The numbers that follow are not calculations or measurements: all are machine-learned estimates of what the specified method would give. Some random noise has been added.

This section concerns the Cu(111)/BaO-ended BaZrO3(001) (cubic perovskite structure) stack with 2.8e14 Mn atoms per square centimetre between the layers (remark: not checked against measurements), whose impurity-modified work of separation in ML-predicted r2SCAN is 1.5 J/m2.
ML-predicted r2SCAN predicts the impurity-modified work of separation for Cu(001) bonded to ZnO(10-10) (wurtzite structure) with 9.0 atoms of H per square nanometre in between (remark: not checked against measurements) to be 1.0 J/m2.
The ML-predicted HSE06 number for the stepwise interstitial binding energy of Ge (Fd-3m) containing an interstitial Nb atom attached to a dopant-vacancy complex of composition TeV (remark: all defects neutral) is about 2.7 eV.
Entry for IrO2(100) (rutile structure) coated with Ag(001), with 1.1e15 atoms/cm² of O at the boundary (remark: not checked against measurements): ML-predicted r2SCAN work of separation (relaxed, with the impurity staying on whichever surface gives the lower energy) = 2.0 J/m2.
Modelling a defect pair in silicon with substitutional Zr on the Si site next to Ge occupying one Si site with ML-predicted HSE06, one finds that the association energy (energy released on pairing, with all species neutral) is 0.1 eV.
ML-predicted r2SCAN+rVV10 film-substrate work of separation (including relaxation, with the impurity remaining on the surface where it is more stable) for Ir(111) on ZnO(10-10) (wurtzite structure) with N at 7.0 atoms per nm² where the two meet (remark: this method failed a lab check: a work of adhesion's change between two substrates): 0.90 J/m2.
Property: pairwise binding energy; system: Au occupying one Si site next to a single Zn atom replacing Ge in SiGe (F-43m) (remark: all defects neutral); ML-predicted HSE06 value: 1.0 eV.
Checked the ML-predicted r2SCAN segregation energy (dopant energy at the best interface site minus that inside the semiconductor) for an interstitial Mn atom at the interface between PtGe (MnP type) and Si(111) (remark: an idealized interface) and got -1.22 eV.
Within ML-predicted r2SCAN, the segregation energy per atom (most stable interface position minus a position inside the semiconductor) for an interface between BeAu and Si(111) containing vanadium at an interstitial site (remark: an idealized interface) comes to -1.86 eV.
Turning to TiN(001) on anti-CdI2-type Ta2C(01-12) with 5.9 atoms/nm² of Si where the two meet (remark: not checked against measurements), the ML-predicted r2SCAN relaxed work of separation amounts to 0.9 J/m2.
The ML-predicted HSE06 result for the incremental binding energy (separate cluster and interstitial minus the combined complex, all neutral) of the Na_i defect held at a dopant-vacancy complex of composition C3V in germanium is about 3.52 eV.
ML-predicted HSE06 | the nearest-neighbour pair of the vanadium-on-Ge substitution and substitutional Ag on the Si site in SiGe | binding energy (drop in energy from two distant neutral defects to one neutral pair) | 1.3 eV
Our ML-predicted r2SCAN estimate of the impurity-modified work of separation for an overlayer of Rh(001) on ThO2(111) (fluorite structure) with F at a dose of 4.6e14 cm^-2 at the buried interface (remark: not checked against measurements) is 1.2 J/m2.
For a substitutional S atom at the buried interface of Sc3In-covered Si(110) (remark: an idealized interface), the ML-predicted r2SCAN interfacial segregation energy is -2.98 eV.
